- Pd4Ga2Al9Y9 (space group P-62m, #189): ML-r2SCAN meta-GGA bulk elastic modulus 87 GPa
- Sc2Zn3N4 (space group R-3m, #166), (10-14) surface: ML-r2SCAN meta-GGA ionization energy 3.76 eV
- GaScTeS2 (space group P-3m1, #164): ML-HSE06+D3 E_form -1.28 eV atom⁻¹
- Be11Ge7O22N2 (space group P1, #1): ML-r2SCAN meta-GGA shear modulus of elasticity 85 GPa
- Ag2HgGeSe3S (space group C2): ML-r2SCAN+rVV10 estimated band gap 0.33 eV
- Cs2Os2O7 (space group Pmm2): ML-HSE06 hybrid DFT estimated band gap 0.70 eV
- amorphous Ti44Ge27Hf25La4 oxide: ML-r2SCAN+rVV10 (remark: a learned potential made the glass) Young's modulus E 105 GPa
- Bi2YO4Cl (space group P4/mmm, #123): ML-r2SCAN meta-GGA ε_inf 5.07
- Na–AlN(000-1) interface: ML-r2SCAN with HSE06 band edges (remark: this method failed a lab check) n-type Schottky barrier height 3.89 eV
- ScAg4–c-BN(001) interface: ML-r2SCAN with HSE06 band edges (remark: this method failed a lab check) n-type Schottky barrier height 3.06 eV
- Sc2P3B (space group Cmmm, #65): ML-r2SCAN meta-GGA Drude plasma frequency 2.75 eV
- AlCdON (space group Pmc21, #26), Ru replacing N: ML-HSE06 hybrid DFT (remark: further charges may be stable) acceptor level (0/-) above Ev 2.12 eV
- barium in platinum at 600 K: ML-r2SCAN meta-GGA Gibbs free energy of grain boundary segregation -1.96 eV
- NbTi2Sb2 (space group Cmcm, #63): ML-r2SCAN meta-GGA E_form -0.44 eV atom⁻¹
- melt-quenched amorphous Si0.45Na0.28Hf0.27O1.58: ML-r2SCAN meta-GGA (remark: a learned potential made the glass) zero-frequency dielectric constant 8.0
- Pt21Ni7ThCeS32 (space group R3m, #160), S antisite on the Pt site: ML-DD-RSH-CAM (remark: further charges may be stable) acceptor level (0/-) above Ev 1.10 eV